formula & symmetry & system & theory & remark & result \\
\hline
Y2SrSe4 & Cmcm, no. 63 & - & ML-r2SCAN & - & mean linear thermal expansion at 300 K 12.0 ppm/K \\
(210) Al16Os7Ag6 surface & Fm-3m, no. 225 & - & ML-r2SCAN & - & surface energy 1.75 J/m² \\
KTaO3/YGa0.25Lu0.75O3 on YScO3(001) & - & - & an ML model of a dielectric-dependent hybrid + SOC & this method failed a lab check & hole barrier from the first layer into the second -0.50 eV \\
β-Al0.75In0.5Ga0.75O3/β-(AlxGa1−x)2O3 (x = 0.625), pseudomorphic on β-Al0.75Ga1.25O3(−201) & - & - & an ML model of a dielectric-dependent hybrid + SOC & this method failed a lab check & hole barrier from the first layer into the second 0.68 eV \\
TiCrO5 & Pnma, no. 62 & - & ML-HSE06 & - & estimated band gap 2.79 eV \\
MgF2(101) (P4_2/mnm)/ScNiBi(100) (F-43m) & - & - & ML-r2SCAN+rVV10 with HSE06 band edges & - & valence offset (film less substrate) -7.09 eV \\
Zr2BaSb & Cm, no. 8 & - & ML-r2SCAN+rVV10 & - & formation energy -0.57 eV per atom \\
Ag2VO6Sb & C222_1, no. 20 & - & ML-GW (G₀W₀@r2SCAN) & - & estimated band gap 3.06 eV \\
Pb2Ti7S2O22 & P1, no. 1 & - & ML-r2SCAN+U+rVV10 & - & estimated band gap 2.75 eV \\
In2La5Ge2 & Cmce, no. 64 & - & ML-r2SCAN & - & formation energy -0.74 eV per atom \\
single-layer arsenene supported on Pb(100) & - & - & ML-r2SCAN+rVV10 with HSE06 band edges & this method failed a lab check & electron barrier 0.62 eV \\
ScCo3Ga2 & P4/mmm & - & ML-r2SCAN & - & plasma frequency 3.16 eV \\
TiTaK3Cl12 & Pmn2_1, no. 31 & - & ML-HSE06 & - & estimated band gap 3.29 eV \\
In2AuDy & Cmcm, no. 63 & - & ML-r2SCAN & 4f levels left out & estimated band gap 0.00 eV \\
SnS2(0001) (P-3m1)/Y5Ge3(0001) (P6_3/mcm) & - & - & ML-r2SCAN+rVV10 & this method failed a lab check & work of separation 3.51 J/m² \\
crystalline Hf3NbC4/a-Al2O3 interface & - & - & ML-r2SCAN & a learned potential made the glass & unrelaxed work of separation 1.36 J/m² \\
a-Hf-Zr-O-N (cation ratio Hf:Zr = 69:31, N/(N+O) = 0.33) & - & - & ML-r2SCAN with HSE06's shift & a learned potential made the glass; this method failed a lab check & estimated Tauc gap 3.44 eV \\
Ag2LiSbSeS3 & P1, no. 1 & - & ML-r2SCAN & - & electronic permittivity by r2SCAN 6.65 \\
a-TaSiBiOx (Ta:Si:Bi = 39:37:24) & - & - & ML-r2SCAN & a learned potential made the glass & static dielectric constant 13.0 \\
CsKO & P4/nmm & - & ML-r2SCAN & without LO-TO splitting & highest zone-center phonon 270 cm⁻¹ \\
single-layer GeS supported on Bi(0001) & - & - & ML-r2SCAN+rVV10 & - & unrelaxed work of separation 0.36 J/m² \\
YMg(100) (Pm-3m) on SmSF(001) (P4/nmm) & - & - & ML-r2SCAN+rVV10 with HSE06 band edges & this method failed a lab check; 4f levels left out & electron barrier -0.37 eV \\
Ca4AgO5 & I4/m & (110) surface & ML-r2SCAN & - & work function 3.64 eV \\
Cu3CdSe4 & Pmm2, no. 25 & - & ML-HSE06 & - & formation energy -0.32 eV per atom \\
Ga2Si8C7N4 & C2/c, no. 15 & - & ML-HSE06 with spin-orbit coupling where it matters, over all directions & - & electron effective mass 0.46 electron masses \\
Cs2CrBr4 & P4/mmm & - & ML-r2SCAN+U+rVV10 & - & hole mass 10.9 m_e \\
Al4ZnSr3O10 & Pca2_1, no. 29 & - & ML-r2SCAN, quasi-harmonic to first order & - & mean linear thermal expansion at 300 K by r2SCAN 7.7 10⁻⁶/K \\
a-As–Sb–S (48 at.% As, 14 at.% Sb and 38 at.% S) & - & - & ML-r2SCAN+D3 & a learned potential made the glass & estimated gap without tail states 1.57 eV \\
Pt2La7S2 & Imm2, no. 44 & - & ML-r2SCAN & - & estimated band gap 0.00 eV \\
Ag2CdGeSe4 & Pna21 & (010) surface & ML-r2SCAN & - & surface energy 0.20 J/m² \\
a-Sb–S (55 at.% Sb and 45 at.% S) & - & - & ML-r2SCAN with HSE06's shift & a learned potential made the glass; this method failed a lab check & estimated Tauc gap 0.81 eV \\
amorphous Ga1O0.6N0.6 on GaAs & - & - & ML-r2SCAN with hybrid band edges & a learned potential made the glass; this method failed a lab check & electron barrier -0.19 eV \\